Machine-learning estimates, not calculations

surrogate HSE predicts that the chlorine-carbon pair (Cl_{O}–Cᵢ) in monoclinic zirconia has an E_bind (Cl_{O}• + Cᵢ•••• -> (Cl_{O}-Cᵢ)•••••, energy released on pairing) of -0.32 eV.